A fitted model's guesses for known or invented materials:

Crystal & Theory & Remark & Predicted Tauc gap [eV] \\
\hline
melt-quenched amorphous Ba0.42W0.32P0.26O2.03 & ML-r2SCAN with HSE06's shift & a learned potential made the glass; this method failed a lab check & 4.82 \\